Rough figures, taken from calculations and perturbed at random

Compound & Space group & Case & Theory & Remark & Result \\
\hline
4H-SiC & - & carbon-phosphorus pair (C$_\text{i}$–P$_\text{Si}$) & approximate DFT-HSE06 & - & pairing energy for P$_\text{Si}^{•}$ + C$_\text{i}^{••}$ ⇌ (P$_\text{Si}$–C$_\text{i}$)$^{•••}$ (energy released on pairing) -1.45 eV \\
corundum (Al$_2$O$_3$) & - & oxygen-oxygen pair (O$_\text{i}$–O$_\text{i}$) & approximate DFT-HSE06 & - & pairing energy for O$_\text{i}^{•}$ + O$_\text{i}^{•}$ ⇌ (O$_\text{i}$–O$_\text{i}$)$^{••}$ (energy released on pairing) 0.16 eV \\
monoclinic ZrO2 & P21/c & C on O's site next to interstitial H & approximate DFT-HSE06 & C_O–H_i(+7) may not be converged; C_O(+6) may not be converged & pairing energy for Fermi level at the host's own trapped hole's level (energy released on pairing) -0.34 eV \\
c-Si & - & silicon-antimony pair (Si$_\text{i}$–Sb$_\text{Si}$) & approximate DFT-HSE06 & - & pairing energy for Sb$_\text{Si}^{•}$ + Si$_\text{i}$′ ⇌ (Sb$_\text{Si}$–Si$_\text{i}$)$^{×}$ (energy released on pairing) 0.58 eV \\
HfO2 & Pca21 & N on O's site next to Sc on Hf's site & approximate DFT-HSE06 & - & pairing energy for N$_\text{O}^{••}$ + Sc$_\text{Hf}$′ ⇌ (N$_\text{O}$–Sc$_\text{Hf}$)$^{•}$ (energy released on pairing) 0.87 eV \\